Output of a DFT surrogate for materials that may not exist (not simulated directly).

[ML-r2SCAN+D3] amorphous Ga11Ge12S77 (remark: a learned potential made the glass): estimated gap without tail states = 1.97 eV
[ML-r²SCAN] amorphous Al38La34Sc28 oxide (remark: a learned potential made the glass): static dielectric constant = 17.6
[ML-r²SCAN] K2PbRh2O6 [C2/m]: hole mass = 6.0 m_e
[ML-r²SCAN] BaMg2Ge2 [I4/mmm], Ge and Mg on each other's sites, charge: 0: energy to exchange two nearby atoms = 2.01 eV
[ML-r²SCAN] VSi2 on AlSb(001): interface energy = 1.75 J/m²
[ML-HSE] CaZr2O5 [C2]: static dielectric constant = 19.0
[ML-r2SCAN with HSE06's shift] amorphous As6Ge54Se16Te24 (remark: a learned potential made the glass; this method failed a lab check): estimated Tauc gap = 0.42 eV
[ML-r2SCAN and HSE06] rhombohedral palladium zirconium tungsten oxide (PdZr7W16O64) [R3, no. 146]: static dielectric constant = 11.4
[ML-r²SCAN] hexagonal SrCa4(PS4)3F [P63, no. 173]: hole mass = 2.98 m_e
[ML-r²SCAN] amorphous SiO2-MgO-Ta2O5-Sc2O3 (33.9 mol% MgO, 9.6 mol% Ta2O5 and 3.4 mol% Sc2O3, balance SiO2) (remark: a learned potential made the glass): formation energy = -2.97 eV/atom
[ML-r2SCAN+rVV10] amorphous La2O3-ZrO2 (44.9 mol% La2O3, balance ZrO2) (remark: a learned potential made the glass): formation energy = -3.72 eV/atom
[ML-r2SCAN+rVV10 with HSE06 band edges] B-type pentoxide-structured Nb2O5(111)/Tl(0001) interface: electron barrier = 0.50 eV